# Predictions of a model fitted to DFT (not simulated directly)

crystal	space group	method	static dielectric constant
hexagonal NaCe3GeS7	P63	ML-DFT-r2SCAN	16